Estimates, from a fitted model

# ML-estimated bandgap [electronvolts]; ML-estimated volume per atom [Å³]
EuSb₄Te₇: 0.34 32.1
Cu₂GeSe₂.₇S₀.₃: 0.99 21.3
Sc0.95In0.05AgSr0.03O2: 3.94 13.78
BaDy₀.₃Ce₀.₇AgTe₃: 1.24 32.7
PrMgAsO: 1.95 19.47
Na₂In₂SnS₆ (sodium indium tin sulfide): 2.65 25.5
PrSmTe₃ (praseodymium samarium telluride): 0.79 32.1
hexagonal Fe₀.₀₄B₀.₉₆N (space group P6₃/mmc): 4.43 9.35
CsAg₂BS₃: 2.74 23.9
NaZnInTe3 (space group Cm): 1.71 32.0
CsSc(SO₃)₂: 5.46 16.54
FeSi₄P₃.₆As₀.₄: 1.18 16.01
Sr₁.₉₂Ca₀.₀₈NiWO₆: 3.17 12.23
Si0.19Ge0.81C: 2.69 11.74
AlH₃GaBr₃: 5.36 23.3
Ag₂HgGe₀.₉₄Si₀.₀₆S₄: 1.85 22.6
SmTlSe₂ (samarium thallium selenide): 1.48 29.5
K₃Na₄B₇S₁₄: 3.39 22.3
Cs₂LiYI₆ (cesium lithium yttrium iodide): 4.14 42.4
BCu₂F₂KO₃: 2.97 12.83
Rb₂LiNbO₃S: 4.03 20.6
NaFe₂DyO₅ (sodium iron dysprosium oxide): 1.85 11.61
Bi4Mn7Se13: 0.75 24.4
CsAg₂SbSe₄: 1.74 30.7